Estimated by a model fitted to DFT

ZnSe (space group F-43m), Re migration by the interstitial mechanism, zinc-blende, charge +2 by ML-predicted DFT-HSE06 -> migration barrier 1.07 eV
zircon-type ZrSiO4, diffusion of interstitial Pd, doubly positive by surrogate DFT-r2SCAN -> migration barrier 0.81 eV
monoclinic hafnium(IV) oxide, diffusion of interstitial N, triply positive by estimated DFT-r2SCAN -> migration barrier 1.9 eV
rhombohedral yttrium oxide fluoride, diffusion of interstitial Pd, singly positive by ML-predicted DFT-r2SCAN -> migration barrier 1.67 eV